Compound	Symmetry	Theory	Resistivity times mean free path along worst axis [×10⁻¹⁶ Ω m²]
Sc8RuAg2	C2/m	ML-r²SCAN	110